# Approximate values from a learned model

We ran ML-r²SCAN with HSE06's shift on amorphous Ge31Se46Te23 (remark: a learned potential made the glass; this method failed a lab check) and found that its predicted Tauc-plot optical bandgap is 1.05 eV.
When amorphous Ge42Te58 is calculated with ML-r²SCAN+D3 (remark: a learned potential made the glass), the predicted band gap (tail states excluded) is 0.91 eV.
We ran ML-PBEsol on MgAg3Al (space group P4/mmm) and found that its bulk modulus B is 94 GPa.
When a (105)-oriented surface of Cs₃Hg₂Cl₇ (space group No. 139) is calculated with ML-r²SCAN+rVV10, the surface energy σ is 0.24 J m⁻².
We ran ML-HSE06 on PtI₂Br₂ (space group No. 65) and found that its predicted electronic band gap is 0.72 eV.
When amorphous Ta71Si25Te4 oxide is calculated with ML-r²SCAN+rVV10 (remark: a learned potential made the glass), the Young's modulus is 81 GPa.
When SbO₂(OH)·H₂O (space group No. 4) is calculated with ML-r²SCAN+rVV10, the predicted electronic band gap is 3.06 eV.
When TaSi₃ (space group No. 12) is calculated with ML-r²SCAN, the G is 111 GPa.
When NaMnAgF₆ (space group No. 2) is calculated with ML-r²SCAN, the static dielectric constant ε_0 is 6.8.
We ran ML-r²SCAN+rVV10 with HSE06 band edges on the yttrium orthovanadate (110)–palladium (111) interface and found that its Schottky barrier height for electrons is 0.76 eV.
We ran ML-HSE06 on YZnSbO (space group No. 186) and found that its predicted electronic band gap is 0.96 eV.
When C₁₂H₁₈O₂S (space group No. 5) is calculated with ML-r²SCAN, the high-frequency dielectric constant is 2.59.
We ran ML-r²SCAN on non-crystalline Ga–Sc–O–N (27.5 at.% Ga, 14.8 at.% Sc, 46.2 at.% O and 11.5 at.% N) (remark: a learned potential made the glass) and found that its formation energy per atom is -2.31 eV/atom.
We ran ML-HSE06 on H₈Si₉C₄O₁₅F₆ (space group No. 1) and found that its predicted electronic band gap is 6.26 eV.
We ran ML-r²SCAN+rVV10 with HSE06 band edges on the trigonal GST (0001)/hexagonal boron nitride (0001) interface and found that its ΔE_v (Ge₂Sb₂Te₅ relative to BN) is 2.19 eV.
We ran ML-HSE06 with spin–orbit coupling on the InP₀.₄₃₇₅As₀.₅₆₂₅/Cd₀.₃₇₅Hg₀.₆₂₅S interface on AlSb(001) (remark: this method failed a lab check) and found that its ΔE_c (Hg₀.₆₂₅Cd₀.₃₇₅S relative to InAs₀.₅₆₂₅P₀.₄₃₇₅) is -0.35 eV.
We ran ML-r²SCAN+rVV10 on non-crystalline AlAsSbTe (atomic ratio Al:As:Sb:Te = 15:50:10:25) (remark: a learned potential made the glass) and found that its Young's modulus is 32.0 GPa.
When the lithium chloride (110)–sodium (110) interface is calculated with ML-r²SCAN+rVV10 (remark: this method failed a lab check), the work of separation (WoS) is 0.27 J m⁻².
We ran ML-r²SCAN on a neutral Sc vacancy (VSc) in Sc₄Al₂Si₂B (space group No. 62) (Sc-rich) and found that its formation enthalpy is 3.14 eV.
We ran ML-r²SCAN on SiO₂/HfO₂ (amorphous, oxide dipole layer with Ce/Y = 50/50) (remark: a learned potential made the glass; this method failed a lab check; the HfO2 is largely crystalline) and found that its threshold voltage shift is -0.450 V.
We ran ML-r²SCAN with hybrid band edges on the Hf₀.₁Ti₀.₉O₂–InGaP₂ interface (remark: a learned potential made the glass; this method failed a lab check) and found that its conduction-edge offset (Ti₀.₉Hf₀.₁O₂ minus InGaP₂) is 0.65 eV.
When NaLiZnSe₂ (space group No. 156) is calculated with ML-r²SCAN and r²SCAN+rVV10, the static dielectric constant ε_0 is 10.3.
When Sn₉As₆OTa₂ (space group No. 8) is calculated with ML-r²SCAN, the predicted electronic band gap is 0.00 eV.
When amorphous Al55Mg30Ta15 oxide is calculated with ML-r²SCAN (remark: a learned potential made the glass), the formation energy per atom is -3.04 eV/atom.